## Na8GeSb4 [Fd-3m], T = 300 K
ML-r²SCAN+rVV10 results
median lifetime (heat carriers): 12.3 ps